README: all listed values are machine-learned estimates of what the stated method would give and should not be cited as calculations or measurements. Some random noise has been added.

For the work of separation after relaxation of Au(001) on rutile-type OsO2(110) with P at an areal density of 6.2 nm^-2 between them (remark: not checked against measurements), surrogate r2SCAN yields 0.95 J/m2.
Checked the surrogate r2SCAN relaxed separation work for Bi(0001) in contact with polar orthorhombic hafnia-type HfO2(110) across an interface containing O at a coverage of 0.88 ML (remark: not checked against measurements) and got about 1.0 J/m².
Surrogate r2SCAN+rVV10 | the interface between Cu(001) and MgF2(110) (rutile structure) containing 5.1 atoms of S per square nanometre (remark: this method failed a lab check: a work of adhesion's change between two substrates) | relaxed work of separation (cost per unit area of detaching the film, with the impurity on the more favourable face) | 0.3 J/m2
We consider Mo(110) on X1 oxyorthosilicate-type La2SiO5(100) with a sheet density of 1.1e15 Zr atoms per cm² between them (remark: not checked against measurements), for which the surrogate r2SCAN relaxed work of separation is 0.88 J/m².
Here the relaxed work of adhesion for Zr(0001) on TiSi(110) (FeB structure) with Zr at a coverage of 1/2 ML between them (remark: this method has passed no lab check, and failed one on pairs that react) is given by surrogate r2SCAN+rVV10 as about 3.4 J/m2.
Here the relaxed work of separation (impurity left on the energetically preferred surface) for a layer of Os(0001) on a substrate of ReB2(11-20) (rhenium diboride structure) with Ti at a dose of 5.3e14 cm^-2 sandwiched between them (remark: not checked against measurements) is given by surrogate r2SCAN as about 3.89 J/m².
As for the Ir(001)/B-type pentoxide-type Ta2O5(110) boundary decorated with an amount of Zr equivalent to 0.20 ML (remark: not checked against measurements), the relaxed separation work (lower of the values for leaving the impurity on the film or on the substrate) with surrogate r2SCAN comes out at about 2.07 J/m².
If you need the impurity-modified work of separation for the Al3Sc(111)/MgF2(110) (rutile structure) junction incorporating 1.0e15 atoms/cm² of H (remark: not checked against measurements), surrogate r2SCAN gives 0.2 J/m2.
